Source of all values: a machine-learned model estimating the named method's output, not calculations or measurements. Some random noise has been added.

The short answer is that the ML-predicted r²SCAN work of separation (relaxed separated slabs minus the joined interface, per unit area, with the impurity on its preferred side) for a layer of gold(001) on a substrate of ruthenium monosilicide (110) with silicon at 0.67 monolayer coverage sandwiched between them (remark: not checked against measurements) is 2.0 J/m^2.
The ML-predicted r²SCAN work of separation for W-terminated tungsten carbide (0001) covered first with sulfur at a coverage of 0.86 ML and then with magnesium(0001) (remark: not checked against measurements) is 0.61 J/m^2.
The ML-predicted HSE value of the binding energy (positive if they attract) (between neutral defects) for the beryllium-lithium pair (Be<sub>Si</sub>–Li<sub>i</sub>) in Si-I is 1.8 eV.
In this work, the segregation energy per atom (most stable interface position minus a position inside the semiconductor) for the boron-on-Si substitution at the Zr<sub>5</sub>Te<sub>4</sub> (relaxed from COD 8101423)/silicon(110) interface (remark: an idealized interface) at the ML-predicted r²SCAN level is about -1.7 eV.
Q: What is the ML-predicted HSE binding energy (positive if they attract) (between neutral defects) for a defect pair of lithium in an interstitial position and a titanium substitutional in diamond-cubic germanium (Fd3̄m, No. 227)? A: 0.7 eV.
ML-predicted HSE puts the E_b (neutral defects, positive = bound) for Auᵢ-Liᵢ in monoclinic HfO₂ (P2₁/c, monoclinic) at 3.2 eV.
Our ML-predicted r²SCAN estimate of the best-site segregation energy (interface minus semiconductor interior) for the carbon interstitial at the interface that silicon(111) forms with HfGe (remark: an idealized interface) is about -2.8 eV.
The pair binding energy (energy cost of separating the pair) for neutral defects that ML-predicted HSE assigns to the (Fe_Si + Nbᵢ) complex in hafnon (hafnium silicate) is 6.8 eV.
